Approximate values from a learned model for materials that may not exist (not first-principles results)

crystal & space group & case & theory & remark & result \\
\hline
LiBeHfB6 & P-6m2 & - & ML-r2SCAN meta-GGA & - & ρ(300 K) 13.6 μΩ-cm \\
TiN(001) on MoB2(01−12) & - & - & ML-r²SCAN+rVV10 & this method failed a lab check & ideal work of separation (W_sep) 2.34 J m-2 \\
triclinic Cd3CuO20Se8 & P1 & - & ML-r2SCAN meta-GGA & - & hole mass 22.3 m0 \\
tetragonal O3SbY & P41212 & - & ML-HSE06 hybrid DFT & - & predicted energy gap 3.93 eV \\
triclinic P2PdRb4S8 & P-1 & calculated at 300 K & ML-r²SCAN+rVV10 & - & kL (no isotope scattering) 0.61 W m⁻¹ K⁻¹ \\
cubic CdLa & Pm-3m & (110)-oriented surface & ML-RPBE & - & H adsorption energy (RPBE) -0.52 eV \\
a-Te-Se-Si-As (14 at.% Se, 13 at.% Si and 12 at.% As, balance Te) & - & - & an ML model of a learned potential & - & dens. 4.85 g/cc \\
tetragonal Br4I2Rb2Ti & I4/mmm & - & ML-r²SCAN+rVV10 & - & electron band mass 2.23 m0 \\
orthorhombic Al2Ga & Pnma & (001)-oriented surface & ML-r2SCAN meta-GGA & - & work function 4.23 eV \\
monoclinic Ca6Ir3Ru2Si6 & C2/m & - & ML-r2SCAN meta-GGA & - & predicted energy gap 0.00 eV \\
Lu2SiO5(20-1) covered by Ag2F(10-10) & - & - & ML-r²SCAN+rVV10 with HSE06 band edges & this method failed a lab check & electron barrier height 3.89 eV \\
BaZnO2(01-12)/K(100) interface, lattice match 4 & - & - & ML-r²SCAN+rVV10 & this method failed a lab check & separation work 0.82 J m-2 \\
GaO2 & P1 & - & ML-HSE06 hybrid DFT & - & predicted energy gap 3.66 eV \\
monoclinic AlInS2Se3 & Cc & temperature: 300 & ML-r²SCAN+rVV10 & - & isotropic average of the lattice thermal conductivity tensor at 300 K without isotopic disorder (phonon Boltzmann equation, r2SCAN meta-GGA) 1.52 W m⁻¹ K⁻¹ \\
triclinic N24Nb9Sc4Ta3 & P-1 & - & ML-r2SCAN meta-GGA & - & enthalpy of formation -1.32 eV atom⁻¹ \\
orthorhombic As2Nb6Ni & Amm2 & - & ML-r²SCAN+rVV10 & - & B0 204 GPa \\
orthorhombic O11P2S2 & Pnma & N_{S} center & ML-r²SCAN with HSE06 band edges & further charges may be stable & (+1/0) thermodynamic transition level above the valence band edge 1.45 eV \\
Re(0001) on BeAl2O4(100) & - & - & ML-r²SCAN+rVV10 with HSE06 band edges & - & electron barrier height 5.05 eV \\
GdNbO4(110)/SnSe2(0001) heterostructure & - & - & ML-r²SCAN+rVV10 with HSE06 band edges & 4f levels left out & ΔEv (GdNbO4 relative to SnSe2) -0.08 eV \\
amorphous yttrium bismuth silicon oxide (Bi/(Y+Bi+Si) = 0.23, Si/(Y+Bi+Si) = 0.12) & - & - & ML-r2SCAN meta-GGA & a learned potential made the glass & low-frequency dielectric constant 18.9 \\
orthorhombic Ge2O5Pt & Pnma & - & ML-HSE06 hybrid DFT & - & predicted energy gap 2.62 eV \\
triclinic AgBaClTe & P-1 & - & ML-HSE06 hybrid DFT & - & predicted energy gap 2.35 eV \\
Zn(0001) on NaF(001) & - & - & ML-r²SCAN+rVV10 with HSE06 band edges & - & electron barrier height 3.72 eV \\
SrCl2(111)/SrNb2O6(010) heterostructure & - & - & ML-r²SCAN+rVV10 with HSE06 band edges & - & ΔEv (SrCl2 relative to SrNb2O6) 0.17 eV \\
orthorhombic Al6Co5Pt & Cmmm & (311)-oriented surface & ML-r²SCAN+rVV10 & - & surface energy per unit area 2.52 J m-2 \\
CuMoTeO6 & P21212 & (102) surface & ML-r²SCAN+U & - & surface energy per unit area 0.45 J m-2 \\
NiAuZn & P4/mmm & - & ML-BEEF-vdW & - & enthalpy of formation -0.17 eV atom⁻¹ \\
HoTaO4 & I41/amd & - & ML-r2SCAN meta-GGA & - & static relative permittivity 11.8 \\
CsHgF3(110)/SrTiO3(110) heterostructure & - & - & ML-r²SCAN+rVV10 with HSE06 band edges & - & ΔEv (CsHgF3 relative to SrTiO3) -0.80 eV \\
orthorhombic N12Sc6Zr5 & Cmmm & - & ML-r2SCAN meta-GGA & - & shear modulus of elasticity 160 GPa \\
monoclinic N4ScTi4 & C2/m & (101)-oriented surface & ML-r2SCAN meta-GGA & - & work function 2.90 eV \\
CdF2(111) covered by Pd3B(001), lattice match 3 & - & - & ML-r²SCAN+rVV10 with HSE06 band edges & this method failed a lab check & electron barrier height 0.58 eV \\